Compound & Space group & System & Method & Remark & Result \\
\hline
Ca4LaO(BO3)3 (lanthanum calcium oxyborate) & #8 & point defect F(O), growth conditions giving the lowest defect formation energy & ML-r²SCAN with HSE06 band edges & further charges may be stable & formation energy for E_F in the middle of the band gap -0.03 eV \\
Cu2ZnGeS4 (copper zinc germanium sulfide) & #31 & point defect Ge(Zn), growth conditions giving the lowest defect formation energy & ML-r²SCAN with HSE06 band edges & further charges may be stable & formation energy for E_F in the middle of the band gap 1.16 eV \\
RbCdGeAs2 & #2 & point defect H(i), growth conditions giving the lowest defect formation energy & ML-r²SCAN with HSE06 band edges & further charges may be stable & formation energy for E_F in the middle of the band gap 1.33 eV \\
GaAl2P3 & #9 & point defect Ge(Ga) & an ML model of the study of a defect (r²SCAN, against HSE06's band edges) & further charges may be stable & defect formation energy at mid-gap under the most favorable growth conditions 0.07 eV \\
SrMgB2O5 & P21/c & F on O's site, in the growth that favours it most & ML-r²SCAN with HSE06 band edges & further charges may be stable & formation energy for E_F in the middle of the band gap 0.92 eV \\
Al2BiAs & #115 & point defect S(i) & an ML model of the study of a defect (r²SCAN, against HSE06's band edges) & further charges may be stable & defect formation energy at mid-gap under the most favorable growth conditions 2.69 eV \\
AgCuHgSiSe4 & #82 & point defect Bi(Si) & an ML model of the study of a defect (r²SCAN, against HSE06's band edges) & further charges may be stable & defect formation energy at mid-gap under the most favorable growth conditions 1.12 eV \\
SrCa3Ge2 & Pmc21 & Li on Ca's site, in the growth that favours it most & ML-r²SCAN with HSE06 band edges & further charges may be stable & formation energy for E_F in the middle of the band gap 0.22 eV \\
MgSiN2 (magnesium silicon nitride) & #33 & point defect Sr(Mg), growth conditions giving the lowest defect formation energy & ML-r²SCAN with HSE06 band edges & further charges may be stable & formation energy for E_F in the middle of the band gap 2.23 eV \\
Nd2MgTiSe6 & #14 & point defect V(Se), growth conditions giving the lowest defect formation energy & ML-r²SCAN with HSE06 band edges & further charges may be stable & formation energy for E_F in the middle of the band gap 0.50 eV \\
GeS2 (germanium disulfide) & #142 & point defect Li(Ge), growth conditions giving the lowest defect formation energy & ML-r²SCAN+rVV10 with HSE06 band edges & further charges may be stable & formation energy for E_F in the middle of the band gap 2.03 eV \\
Zn2Si2As3P & #5 & point defect V(P), growth conditions giving the lowest defect formation energy & ML-r²SCAN with HSE06 band edges & further charges may be stable & formation energy for E_F in the middle of the band gap 2.33 eV \\
Mg2Sn2AsP3 & #5 & point defect Ir(Mg) & an ML model of the study of a defect (r²SCAN+rVV10, against HSE06's band edges) & further charges may be stable & defect formation energy at mid-gap under the most favorable growth conditions 3.25 eV \\
Bi2SiO5 & Cmc21 & interstitial Si, in the growth that favours it most & ML-r²SCAN with HSE06 band edges & further charges may be stable & formation energy for E_F in the middle of the band gap 3.58 eV \\
RhF3 (rhodium trifluoride) & #167 & point defect O(F), growth conditions giving the lowest defect formation energy & ML-r²SCAN with HSE06 band edges & further charges may be stable & formation energy for E_F in the middle of the band gap 0.48 eV \\
YSc3O6 & Ia-3 & interstitial Fe, in the growth that favours it most & ML-r²SCAN with HSE06 band edges & further charges may be stable & formation energy for E_F in the middle of the band gap 1.85 eV \\